Estimates only: a machine-learned model predicted what each named method would give, and no value below is a calculation or measurement. Some random noise has been added.

Checked the ML-estimated HSE06 complex binding energy (sum of the two neutral formation energies minus that of the neutral pair) for Ta occupying one Ge site with Ru occupying one Ge site as its nearest neighbour in Ge (Fd-3m) and got 1.9 eV.
[ML-estimated HSE06] The pair binding energy for a complex of the Sc-on-Ge substitution and an interstitial Ru atom at nearest-neighbour separation in SiGe (F-43m) (remark: all defects neutral) is 2.31 eV.
Result for a vacancy decorated with four S on adjacent substitutional sites in Si after capturing one C atom in an interstitial position, ML-estimated HSE06 level, capture energy (drop in energy on adding one neutral interstitial to the neutral cluster): about 0.47 eV.
Turning to the Pd_i defect paired with substitutional Zr at nearest-neighbour distance in Si (remark: all defects neutral), the ML-estimated HSE06 defect-defect binding energy amounts to 1.5 eV.
Checked the ML-estimated HSE06 pair binding energy for the first-neighbour pair formed by an interstitial Al atom and a single B interstitial in Si (remark: all defects neutral) and got 2.05 eV.
According to ML-estimated HSE06, the interstitial trapping energy (energy before capture minus energy after, neutral charge states throughout) for the complex formed when a single H interstitial joins a dopant-vacancy complex of composition Te4V in silicon equals about 1.05 eV.
For the pair binding energy (energy of the isolated neutral defects minus that of the neutral pair) for the nearest-neighbour pair of the Zr interstitial and Ge occupying one Si site in Si, the ML-estimated HSE06 value is 0.17 eV.
Note on a dopant-vacancy complex of composition GaN3V in Ge (remark: all defects neutral): total cluster binding energy with ML-estimated HSE06 is about 5.8 eV.
Note that the ML-estimated HSE06 association energy (energy released on pairing, with all species neutral) for an interstitial N atom and a single Li interstitial on neighbouring sites in Si is 1.6 eV.
The short answer is that the ML-estimated HSE06 neutral-pair binding energy for the 1NN complex of a single Na interstitial with substitutional S on the Ge site in SiGe is about 0.9 eV.
Turning to the nearest-neighbour pair of In substituting for Ge and one vanadium atom in an interstitial position in SiGe, ordered as zinc blende (the real alloy is random), the ML-estimated HSE06 neutral binding energy (referenced to the two isolated neutral defects, positive if pairing is favoured) amounts to 1.5 eV.
Method: ML-estimated HSE06; property: binding energy (drop in energy from two distant neutral defects to one neutral pair); structure: the Bi_Ge substitutional defect adjacent to Mn at an interstitial site in SiGe, ordered as zinc blende (the real alloy is random); value: 0.13 eV.
With ML-estimated HSE06, the association energy (energy released on pairing, with all species neutral) for a pair of adjacent defects in SiGe, ordered as zinc blende (the real alloy is random) comprising the B_i defect and substitutional Sn on the Si site is -0.04 eV.
